Estimates, from a fitted model

Columns: ML-estimated bulk modulus B [GPa]; ML-estimated enthalpy of formation [eV per atom]
Tl<sub>4</sub>H<sub>6</sub>S<sub>3</sub> = 15.9 -0.13
Sr6Cr5N9 = 98 -0.92
Na<sub>0.4</sub>Li<sub>0.1</sub>CoO<sub>2</sub> = 89 -1.42
Zr<sub>1.29</sub>Ni<sub>2</sub>Sn<sub>1.71</sub> = 136 -0.62
Mn<sub>3</sub>EuCl<sub>8</sub> = 27.3 -1.83
Sn<sub>6.9</sub>Sb<sub>0.1</sub>Ru<sub>3</sub> [Im-3m] = 119 -0.21
MoPtCr = 246 -0.17
Ni3O = 184 -0.45